Machine-learning estimates, not calculations

Crystal	Theory	Remark	Work of separation [J/m²]
cubic tantalum nitride (100) on trinickel boride (010)	estimated r2SCAN+rVV10	-	3.91
thorium mononitride (100) on dicobalt boride (211)	estimated r2SCAN+rVV10	-	3.34
film of scandium(0001) on Ti-terminated 211 MAX-type Ti2AlN(0001)	estimated r2SCAN+rVV10	this method has passed no lab check, and failed one on pairs that react	3.6
ScPt(110) on Hf3AlN(001)	estimated r2SCAN+rVV10	-	2.87
hafnium ditelluride (0001) on PdCu3(111)	estimated r2SCAN+rVV10	-	1.13
lanthanum monoselenide (100) on rubidium hexachloroplatinate (100)	estimated r2SCAN+rVV10	this method failed a lab check: work of separation	0.44
nickel(111) on lithium hexafluorozirconate (10-11)	estimated r2SCAN+rVV10	this method failed a lab check: work of separation	0.37
gallium arsenide (100) on platinum diphosphide (100)	estimated r2SCAN+rVV10	-	1.88
gallium(III) selenide (010) on zinc metastannate (11-20)	estimated r2SCAN+rVV10	-	0.85
lanthanum fluorosulfide (001) on AlInAs2(001) [zincblende (100)]	estimated r2SCAN+rVV10	-	0.97
diiridium phosphide (110) on rhombohedral lanthanum aluminate (11-20)	estimated r2SCAN+rVV10	this method failed a lab check: work of separation	1.58
film of lead(001) on CrB-type niobium monoboride (111)	estimated r2SCAN+rVV10	this method has passed no lab check, and failed one on pairs that react	1.8